According to ML-r²SCAN on a learned potential's paths, Ni vacancy hopping in VNiB in Pnma (path: the easiest) has an activation energy for migration of 1.88 eV.
At the ML-r²SCANh level, Mg3Ti5Zn3O16 in P21/c shows an enthalpy of formation of -2.93 eV per atom.